| Compound | Symmetry | Case | Functional | Remark | Result |
|---|---|---|---|---|---|
| MnPtTe<sub>4</sub> | #10 | - | ML-HSE06 | - | estimated E<sub>g</sub> 0.0 eV |
| Na<sub>15</sub>Ga<sub>7</sub>Al<sub>8</sub>O<sub>28</sub>NH<sub>2</sub>F<sub>3</sub> | #1 | (01-1) surface | ML-r2SCAN | - | γ<sub>surf</sub> 1.1 J/m² |
| Al solute in W at 400 K | - | - | ML-r2SCAN | - | grain-boundary segregation free energy ΔG<sub>seg</sub> -0.6 eV |
| Sr<sub>3</sub>CO<sub>3</sub>F<sub>4</sub> | #62 | (010) surface, from the bulk band edges | ML-r2SCAN | - | ionization potential 5.8 eV |
| Cu<sub>2</sub>Fe<sub>3</sub>Hf<sub>2</sub> | #160 | - | ML-r2SCAN | - | elastic shear modulus 59 GPa |
| Sc<sub>2</sub>Pd<sub>3</sub>S<sub>6</sub> | #229 | neutral S monovacancy (VS), S-rich growth conditions | ML-r2SCAN+rVV10 | - | E<sub>f</sub> 2.3 eV |
| ZrBa<sub>2</sub>Se<sub>2</sub>S<sub>2</sub> | #55 | Zr monovacancy (VZr) | ML-HSE06 | further charges may be stable | (0/-) level relative to the valence band maximum 0.9 eV |
| C<sub>16</sub>H<sub>28</sub>CuN<sub>2</sub>O<sub>10</sub>Hf<sub>4</sub> | #2 | - | ML-r2SCAN+rVV10 | - | average electron effective mass 33 m_e |
| R-3m Sb(0001) on R-3m KPrO2(0001) | - | - | ML-r2SCAN+rVV10 | this method failed a lab check | work of separation W<sub>sep</sub> 0.3 J/m² |
| Ga<sub>2</sub>In<sub>2</sub>SrBa<sub>3</sub>O<sub>10</sub> | #8 | Cr atom occupying a Ga lattice site (CrGa) | ML-r2SCAN with HSE06 band edges | further charges may be stable | (0/-) level relative to the valence band maximum 3.4 eV |
| Ga2Se3 | P-6c2 | Se vacancy | ML-HSE06 | further charges may be stable | (+/0) level relative to the valence band maximum 0.4 eV |
| interface between Na(110) and ZnGa<sub>2</sub>O<sub>4</sub>(001) (spinel structure) | - | - | ML-r2SCAN+rVV10 | this method failed a lab check | work of separation W<sub>sep</sub> 1.1 J/m² |
| SrNbAlMgN<sub>4</sub> | #57 | (001) surface | ML-r2SCAN | - | γ<sub>surf</sub> 1.4 J/m² |
| PdRh<sub>4</sub>Al<sub>3</sub> | #47 | - | ML-r2SCAN | - | estimated E<sub>g</sub> 0.0 eV |
| Sn<sub>3</sub>Al<sub>2</sub>Ga<sub>8</sub>Hg<sub>3</sub>P<sub>16</sub> | #195 | - | ML-HSE06 | - | estimated E<sub>g</sub> 1.8 eV |
| Ru<sub>2</sub>Sb<sub>3</sub>Te | #6 | - | ML-r2SCAN | - | bulk modulus K 117 GPa |
| CoCu<sub>2</sub>Ge<sub>3</sub>S<sub>8</sub> | #81 | (110) surface | ML-r2SCAN | - | ionization potential 5.7 eV |
| WS<sub>2</sub>(0001) [P6<sub>3</sub>/mmc] deposited on InGaAs<sub>2</sub>(100) [P-4m2] [zincblende (110)], coincidence cell 3 | - | - | ML-r2SCAN+rVV10 | this method failed a lab check | work of separation W<sub>sep</sub> 0.2 J/m² |
| Zr6PdSn2 | P-62m | - | ML-r2SCAN | - | elastic shear modulus 55 GPa |
| ScB<sub>2</sub> on a 4H-SiC(0001) substrate | - | - | ML-r2SCAN with HSE06 band edges | this method failed a lab check | Φ<sub>Bn</sub> 1.3 eV |
| interface between Cr(110) and SnO<sub>2</sub>(101) (rutile structure) | - | - | ML-r2SCAN+rVV10 | this method failed a lab check | work of separation W<sub>sep</sub> 3.7 J/m² |
| monolayer MoTe2 on Ta2Se | - | - | ML-r2SCAN+rVV10 | - | work per unit area to rigidly separate the interface 0.3 J/m² |
| Sn<sub>4</sub>SrBa<sub>3</sub>O<sub>12</sub> | #146 | - | ML-r2SCAN | - | m<sub>h</sub>* 3.2 m_e |
| Zn<sub>6</sub>Al<sub>4</sub>Te<sub>9</sub>S<sub>3</sub> | #2 | - | ML-r2SCAN | - | m<sub>h</sub>* 0.8 m_e |
| AgZn2AlS4 | I-42m | - | ML-r2SCANh | - | electronic part of the relative permittivity (ε<sub>el</sub>) 5.2 |
| Cr<sub>5</sub>Mn<sub>4</sub>Ge<sub>3</sub>N<sub>3</sub> | #2 | (1-10) surface | ML-r2SCAN | - | γ<sub>surf</sub> 1.3 J/m² |
| CoSi<sub>2</sub>(111) contact to 1L-WSi<sub>2</sub>N<sub>4</sub> | - | - | ML-r2SCAN+rVV10 with HSE06 band edges | this method failed a lab check | Φ<sub>Bn</sub> 1.9 eV |
| C(110) [Fd-3m] deposited on AgIn<sub>5</sub>Se<sub>8</sub>(001) [P-42m] | - | - | ML-r2SCAN+rVV10 | this method failed a lab check | work of separation W<sub>sep</sub> 0.5 J/m² |
| GaZn<sub>2</sub>Ag<sub>3</sub>Mg<sub>3</sub> | #8 | - | ML-r2SCAN | - | elastic shear modulus 27 GPa |
| CuBa<sub>2</sub>O<sub>3</sub> | #71 | Ba vacancy hopping, ion charge: 2, path: the easiest | ML-r2SCAN on a learned potential's paths | - | activation barrier for hopping 1.5 eV |
| In<sub>x</sub>Ga<sub>1−x</sub>Sb (x = 0.0625)/In<sub>0.0625</sub>Al<sub>0.9375</sub>As<sub>0.5625</sub>Sb<sub>0.4375</sub>, (001) orientation, at the in-plane lattice constant of InP | - | - | ML-HSE06 + SOC | this method failed a lab check | valence-band offset (In<sub>0.0625</sub>Ga<sub>0.9375</sub>Sb minus In<sub>0.0625</sub>Al<sub>0.9375</sub>As<sub>0.5625</sub>Sb<sub>0.4375</sub>) 1.0 eV |
| Co<sub>3</sub>Mg<sub>8</sub>Hf<sub>2</sub>N<sub>11</sub> | #5 | temperature: 300 K | ML-r2SCAN | - | isotopically pure κ<sub>ph</sub> 8 W/(m·K) |